orthorhombic bismuth chromium tantalum oxide BiCrTaO6 (Cmm2); ML-r²SCAN+U and HSE06; electronic contribution to the dielectric constant 5.9
amorphous Hf63W29Zr8 oxide; ML-r²SCAN+rVV10 (remark: a learned potential made the glass); E 95 GPa
tetragonal La2ScPd4Al3 intermetallic (P-4m2), (1 0 0) slab; ML-r²SCAN; surface formation energy 1.2 J/m^2
melt-quenched amorphous Ge49Si16Sb3Te16S16; ML-r²SCAN+D3 (remark: a learned potential made the glass); ΔE_form 0.0 eV/atom